This document contains no calculations or measurements, only machine-learned estimates of what each named method would give. Some random noise has been added.

For the boron interstitial where TaRh3 meets Si(001) (remark: an idealized interface), we find the surrogate r2SCAN meta-GGA bulk-to-interface segregation energy to be -3.4 eV.
Here the dopant segregation energy (positive if the dopant prefers the semiconductor interior to every interface site) for phosphorus substituting for Si at the interface between Pb and Si(001) (remark: an idealized interface) is given by surrogate r2SCAN meta-GGA as -0.8 eV.
We report the surrogate r2SCAN meta-GGA dopant segregation energy (best interface site relative to the semiconductor interior, negative if the interface is preferred) for substitutional aluminum on the Si site at the plane of contact between YGa2 and Si(111) (remark: an idealized interface) as about -1.4 eV.
What does surrogate r2SCAN meta-GGA give for the segregation energy (final minus initial energy as the dopant leaves the semiconductor interior for the best interface site) of arsenic at a site normally held by Ge at the interface between Y5Si3 and Ge(001) (remark: an idealized interface)? -1.66 eV.
The surrogate r2SCAN meta-GGA value of the dopant segregation energy (positive if the dopant prefers the semiconductor interior to every interface site) for the cobalt interstitial where Al2O3 meets Si(001) (remark: an idealized interface; a learned potential made the glass) is about 0.24 eV.
Estimated segregation energy (minimum dopant energy over interface sites minus its energy within the semiconductor) for interstitial oxygen at an interface site in the HfN (rock salt)/SiGe(110) stack (remark: an idealized interface) (surrogate r2SCAN meta-GGA): -2.4 eV.
What does surrogate r2SCAN meta-GGA give for the interface segregation energy (referenced to the dopant inside the semiconductor, negative if the best interface site attracts it) of Lu5Si3 (relaxed from COD 7222809) on Ge(001) with palladium at an interstitial site at the interface (remark: an idealized interface)? about -1.9 eV.
For interstitial aluminum at the interface that SiGe3(001) forms with Hf0.7Ga0.3O1.85 (remark: an idealized interface; a learned potential made the glass), surrogate r2SCAN meta-GGA gives the segregation energy per dopant atom as -5.30 eV.
With the surrogate r2SCAN meta-GGA functional, the segregation energy per dopant atom for interstitial vanadium at the Eu/SiGe(001) interface (remark: an idealized interface) works out to -2.9 eV.
Based on surrogate r2SCAN meta-GGA, the segregation energy (energy change on moving the dopant from inside the semiconductor to its most stable interface site) for a single ruthenium interstitial at the interface of PtSi on SiGe(110) (remark: an idealized interface) is estimated at -1.51 eV.
System: carbon occupying one Si site at the boundary between Si(001) and a film of V3Ge (remark: an idealized interface); functional: surrogate r2SCAN meta-GGA; interfacial segregation energy: about -1.5 eV.
